Properties predicted by machine learning for materials that may not exist

We ran ML-r²SCAN+rVV10 on Pd(111) on V-ended V3Si(111) (remark: this method failed a lab check) and found that its interface separation energy is 4.7 J/m^2.
We ran ML-r2SCAN on Li2AuF6 [P42/mnm] and found that its shear modulus G is 23 GPa.
When the crystalline TaZrN2/a-SiO2 interface is calculated with ML-r2SCAN (remark: a learned potential made the glass), the unrelaxed W_sep is 0.6 J/m^2.
When amorphous 50.4Al2O3-41.2HfO2-6.1SrO-2.3Y2O3 (mol%) is calculated with ML-r2SCAN (remark: a learned potential made the glass), the ε_s is 12.
When C4H6ClCuN10 [P2/c] is calculated with ML-HSE06, the estimated electronic band gap is 1.9 eV.
We ran ML-r²SCAN+rVV10 with HSE06 band edges on monolayer α-In2Se3 (tetrahedral In down) on Sn(101) (remark: this method failed a lab check) and found that its φ_Bn is 0.3 eV.
When the Sr7Ca3La3Ta7Ni8(110) surface [P1] is calculated with ML-r2SCAN, the E_vac − E_F is 2.6 eV.
We ran ML-r2SCAN on amorphous SiO2/HfO2 with an oxide layer of 75% Th and 25% Sc (remark: a learned potential made the glass; this method failed a lab check; the HfO2 is largely crystalline) and found that its threshold voltage shift is -0.34 V.
We ran ML-HSE06 on a Se vacancy in MgSe (magnesium selenide) [P63mc] (remark: further charges may be stable) and found that its acceptor level (0/-) above E_v is 3.8 eV.
We ran ML-r2SCAN on Cu3ZnMo4O16 [P1] and found that its hole effective mass is 11 m_e.
When diffusion of interstitial Cd in Cd4ZrTi3O12 [I4mm] (ion charge: 2, path: the easiest) is calculated with ML-HSE06 on a learned potential's paths, the migration energy barrier is 0.3 eV.
When CaTe2 [I4/mcm] is calculated with ML-r²SCAN+rVV10, the estimated electronic band gap is 0.3 eV.
When Ge37La63 glass is calculated with ML-r²SCAN+rVV10 (remark: a learned potential made the glass), the Young's modulus is 44 GPa.
We ran ML-r2SCAN on the germanium–zinc anti-site defect pair in melilite-type Ba2ZnGe2O7 (charge: 0) and found that its site-exchange energy for two neighboring atoms is 1.5 eV.
When Tc13Te2W13C2 [P4/nmm] is calculated with ML-r2SCAN, the plasma energy ħω_p (r2SCAN) is 3.7 eV.
When amorphous Si29Al16Te28Se27 is calculated with ML-r²SCAN+rVV10 (remark: a learned potential made the glass), the gravimetric density is 3.8 g/cc.